Surrogate-model predictions

ML-HSE06 predicts that manganese on the silicon site next to platinum in place of one silicon atom in silicon has an association energy for Mn_Si(0) + Pt_Si(0) → Mn_Si–Pt_Si(0) of 1.08 eV.